Surrogate-model predictions

ML-predicted r2SCAN+rVV10 run on face-centered cubic Ni (100) deposited on orthorhombic MoO3 (100) (remark: this method failed a lab check: work of separation) finished: W_sep = 1.56 J/m2
ML-predicted r2SCAN+rVV10 run on hexagonal CaIn2P2 (0001) deposited on cubic Rb2Te (111) finished: W_sep = 0.56 J/m2
ML-predicted r2SCAN+rVV10 run on tetragonal Ba2Nb5O9 (001) deposited on hexagonal YSi2 (11-20) finished: W_sep = 1.23 J/m2
ML-predicted r2SCAN+rVV10 run on cubic NaBr (100) deposited on orthorhombic Al4CO4 (010) finished: W_sep = 0.5 J/m2
ML-predicted r2SCAN+rVV10 run on P63/mmc Os(0001) on I41md TaAs(103) finished: W_sep = 3.36 J/m2
ML-predicted r2SCAN+rVV10 run on cubic ThN (100) deposited on tetragonal Ca3BN3 (110) (remark: this method failed a lab check: work of separation) finished: W_sep = 1.56 J/m2
ML-predicted r2SCAN+rVV10 run on TiSi2 (001) [Fddd] deposited on tetragonal MoO2 (100) finished: W_sep = 2.49 J/m2
ML-predicted r2SCAN+rVV10 run on cubic Si (110) deposited on rhombohedral Sr2NI (0001) finished: W_sep = 0.51 J/m2
ML-predicted r2SCAN+rVV10 run on half-Heusler YPtSb (100) deposited on β-Mg2Si (110) finished: W_sep = 1.47 J/m2
ML-predicted r2SCAN+rVV10 run on YVO4 (110) with a Ca (001) overlayer (remark: this method failed a lab check: a work of adhesion's change between two substrates) finished: W_sep = 1.33 J/m2
ML-predicted r2SCAN+rVV10 run on hexagonal Re (0001) deposited on hexagonal Nb3S4 (10-10) finished: W_sep = 2.22 J/m2
ML-predicted r2SCAN+rVV10 run on face-centered cubic Ac (110) deposited on cubic BaSnO3 (110) (remark: this method failed a lab check: work of separation) finished: W_sep = 3.16 J/m2
ML-predicted r2SCAN+rVV10 run on cubic ZrB12 (110) deposited on orthorhombic GdAlO3 (100) (remark: this method failed a lab check: work of separation) finished: W_sep = 2.54 J/m2
ML-predicted r2SCAN+rVV10 run on P21/c Pt5Se4(001) on I4/mcm Zr2Ni(211) finished: W_sep = 3.14 J/m2
ML-predicted r2SCAN+rVV10 run on hexagonal Nb5N6 (0001) deposited on half-Heusler ZrCoBi (100) (remark: this method failed a lab check: work of separation) finished: W_sep = 2.08 J/m2
ML-predicted r2SCAN+rVV10 run on LaInO3 (010) with a Li (110) overlayer (remark: this method failed a lab check: a work of adhesion's change between two substrates) finished: W_sep = 3.37 J/m2
ML-predicted r2SCAN+rVV10 run on foordite SnNb2O6 (100) deposited on orthorhombic PtF4 (100) finished: W_sep = 1.47 J/m2
ML-predicted r2SCAN+rVV10 run on face-centered cubic Ni (100) deposited on orthorhombic AlO2H (100) (remark: this method failed a lab check: work of separation) finished: W_sep = 0.71 J/m2
ML-predicted r2SCAN+rVV10 run on Fm-3m MgS(100) on F-43m ZnTe(110) finished: W_sep = 0.23 J/m2
ML-predicted r2SCAN+rVV10 run on Fm-3m KBr(100) on Pnma GeSe(100) finished: W_sep = 0.28 J/m2
ML-predicted r2SCAN+rVV10 run on tetragonal FeNi (100) deposited on cubic InSb (110) (remark: this method failed a lab check: work of separation) finished: W_sep = 1.94 J/m2
ML-predicted r2SCAN+rVV10 run on NaCl-type ThSe (100) deposited on orthorhombic TiGe2 (001) finished: W_sep = 1.93 J/m2
ML-predicted r2SCAN+rVV10 run on cubic SrMg (100) deposited on orthorhombic CuTe (001) finished: W_sep = 1.62 J/m2
ML-predicted r2SCAN+rVV10 run on tetragonal Ta5Si3 (110) deposited on monoclinic HgCdO2 (11-1) (remark: this method failed a lab check: work of separation) finished: W_sep = 3.75 J/m2